Formula; Symmetry; System; Functional; Remark; Result
tetragonal MoH24C18S4O4; I-4; -; ML-r2SCAN+rVV10; -; formation energy from the elements -0.19 eV atom⁻¹
non-crystalline 93SiO2-7Nb2O5 (mol%); -; -; ML-r2SCAN+rVV10; a learned potential made the glass; Young's modulus 62 GPa
MgZnSb4; F222; Cr on Zn's site; ML-r2SCAN with HSE06 band edges; further charges may be stable; charge-state transition level (-1/0) referenced to the VBM 0.65 eV
monoclinic Sr3CaSiAu4; Cm; (110) surface plane; ML-r2SCAN meta-GGA; -; surface energy per unit area 0.65 J/m²
hexagonal MgGa(BO3)F2; P63/m; -; ML-r2SCAN meta-GGA; -; optical dielectric constant calculated with r2SCAN 2.53
cubic Rb2Se(111) on tetragonal AlInAs2(112) [zincblende (110)]; -; -; ML-r2SCAN+rVV10 with HSE06 band edges; -; band offset VBM(film) − VBM(substrate) 0.79 eV
PtGe on AlGaN2(000-1); -; -; ML-r2SCAN with HSE06 band edges; this method failed a lab check; electron injection barrier 2.16 eV
BaSnO2(OH)2; Pm; -; ML-r2SCAN+rVV10; -; predicted electronic band gap 3.33 eV
CsYHgSe3; Cmcm; -; ML-r2SCAN+rVV10; without LO-TO splitting; ω_max(Γ) 207 cm^-1
orthorhombic RaB2O4; Pbcn; (010) surface plane; ML-r2SCAN meta-GGA; -; surface energy per unit area 0.40 J/m²
non-crystalline 60.1ZrO2-22.7Y2O3-17.2SiO2 (mol%); -; -; ML-r2SCAN meta-GGA; a learned potential made the glass; ε(0) 18.9
monoclinic InAl2As3; Cc; native aluminum interstitial (Al_i); ML-r2SCAN with HSE06 band edges; further charges may be stable; charge-state transition level (0/+1) referenced to the VBM 1.98 eV
orthorhombic Zr3RhN; Cmcm; -; ML-r2SCAN meta-GGA; -; predicted electronic band gap 0.00 eV
bilayer CdIn2S4; -; -; ML-r2SCAN+rVV10; this method failed a lab check; energy per unit area required to separate the layers 0.435 J/m²
non-crystalline Si0.82Hf0.18O0.8N0.8; -; -; ML-r2SCAN+rVV10; a learned potential made the glass; mass density 4.05 g/cm^3
junction between Ba0.5Ca0.5TiO3 and BaTiO3, pseudomorphic on SrTiO3(001); -; -; an ML model of a dielectric-dependent hybrid+SOC; this method failed a lab check; band offset CBM(second layer) − CBM(first layer) -0.05 eV
MnZr2Si3; C2/m; -; ML-HSE06 hybrid DFT; -; predicted electronic band gap 0.00 eV
orthorhombic La3Ni3Bi; Cmcm; -; ML-r2SCAN+rVV10; -; incompressibility 69 GPa
orthorhombic Sr3Hf2O7; Ccce; (010) surface plane; ML-r2SCAN meta-GGA; -; E_vac − E_VBM 4.28 eV
hexagonal Cr4Ru2O9; P63; -; ML-r2SCAN+U; -; me* 8.8 m₀
orthorhombic MgGa2GeP4; Pmn21; -; ML-r2SCAN meta-GGA; -; optical dielectric constant calculated with r2SCAN 8.9
trigonal La2O2Se(0001) on orthorhombic InGaN2(010) [wurtzite (10-10)]; -; -; ML-r2SCAN+rVV10 with HSE06 band edges; -; band offset VBM(film) − VBM(substrate) 0.04 eV
orthorhombic Li2Ge2S5; Imm2; -; ML-r2SCAN and r2SCAN+rVV10; -; static εr 7.8
rhombohedral Sr3Cu2Ga7; R-3m; -; ML-r2SCAN+rVV10; -; predicted electronic band gap 0.00 eV
monoclinic CuAl(001)/orthorhombic InS(010) junction; -; -; ML-r2SCAN+rVV10; this method failed a lab check; work per unit area to separate the interface into two free surfaces 1.70 J/m²
Ca3Rh4Bi4; Immm; -; ML-r2SCAN meta-GGA; -; formation energy from the elements -0.50 eV atom⁻¹
junction between In0.3125Ga0.6875As0.8125Sb0.1875 and In0.5Al0.5As0.75Sb0.25, pseudomorphic on InP(001); -; -; ML-HSE06+SOC; this method failed a lab check; band offset VBM(first layer) − VBM(second layer) 0.12 eV
non-crystalline 33.1La2O3-49.6ZrO2-17.3Al2O3 (mol%); -; -; ML-r2SCAN meta-GGA; a learned potential made the glass; ε(0) 21.3
non-crystalline Si28Se31Te41; -; -; ML-r2SCAN meta-GGA; a learned potential made the glass; ε(0) 8.9
monoclinic C12H20N2O2S; P21; -; ML-r2SCAN+rVV10; -; me* 6.3 m₀
orthorhombic BaGeAl; Imma; (031) surface plane; ML-r2SCAN meta-GGA; -; surface energy per unit area 0.57 J/m²
orthorhombic Ti2HfO6; Cmmm; (010) surface plane; ML-r2SCAN meta-GGA; -; energy of fluorine adsorption with the regularized-restored SCAN (r²SCAN) functional 1.19 eV